The following values are all machine-learning estimates of the named functional's results, rather than calculations or measurements. Some random noise has been added.

With exchange and correlation described by ML-predicted HSE06, the binding energy E_b for neutral defects (energy cost of separating the pair) for a pair made of a Te vacancy and interstitial Pt (V_Te–Pt_i) in zinc telluride (F-43m) is 3.0 eV.
The film-substrate work of separation (including relaxation, with the impurity remaining on the surface where it is more stable) obtained with ML-predicted r2SCAN+rVV10 for a film of Na(110) on Al₂O₃(0001) (corundum structure) with hydrogen impurities at 1.0e15 cm⁻² at the interface (remark: this method failed a lab check: a work of adhesion's change between two substrates) is about 1.8 J/m².
ML-predicted HSE06 | the defect in diamond cubic Si (Fd-3m) made by adding nitrogen at an interstitial site to a single BV defect (remark: all defects neutral) | stepwise interstitial binding energy | 4.7 eV
The table lists the ML-predicted r2SCAN+rVV10 relaxed work of separation (cost per unit area of detaching the film, with the impurity on the more favourable face) for the La(001)/GaN(112̄0) (wurtzite structure) junction incorporating aluminum at 1/3 monolayer coverage (remark: this method failed its lab check) as about 2.9 J/m².
The ML-predicted r2SCAN result for the energy of segregation (dopant at the optimal interface site minus dopant in the semiconductor) of the V₃Sn/Si(110) interface with a substitutional carbon atom (remark: an idealized interface) is about -1.56 eV.
Modelling an oxygen interstitial complexed with a substitutional palladium impurity at the zirconium site in ordered Hf<sub>0.5</sub>Zr<sub>0.5</sub>O<sub>2</sub> (Pc, #7, ordered mixed crystal) with ML-predicted HSE06, one finds that the E<sub>bind</sub> for neutral pair from neutral constituents (energy cost of separating the pair) is 0.3 eV.
Note on Sn on Si's site next to Sr on Si's site in diamond cubic Si (Fd-3m): complex binding energy for neutral pair from neutral constituents (energy cost of separating the pair) with ML-predicted HSE06 is 0.4 eV.
This section concerns the Au-Pt pair (Auᵢ–Pt_Si) in zinc-blende Si₀.₅Ge₀.₅ (ordered alloy phase), whose binding energy (positive if they attract) (between neutral defects) in ML-predicted HSE06 is about 1.61 eV.
ML-predicted HSE06 E<sub>b</sub> (energy released on pairing) for neutral pair from neutral constituents for the Fe<sub>Be</sub>–F<sub>i</sub> center in wurtzite BeO: about 7.7 eV.
Evaluating the binding energy (neutral pair from neutral constituents, energy released on pairing) for a C interstitial defect adjacent to a substitutional Pd impurity at the Zr site (C_{i}–Pd_{Zr}) in zircon (ZrSiO4) with ML-predicted HSE06 gives 3.13 eV.
